formula & space group & method & remark & result \\
\hline
CoC$_{8}$O$_{4}$F$_{4}$·4H$_{2}$O & P$\bar{1}$, triclinic & ML-r²SCAN+U+rVV10 & - & formation energy -0.99 eV/atom \\
P63/m Nb3Te4(10-10) on Cm ScAl3N4(010) [wurtzite (11-20)] & - & ML-r²SCAN+rVV10 with HSE06 band edges & this method failed a lab check & electron barrier 2.21 eV \\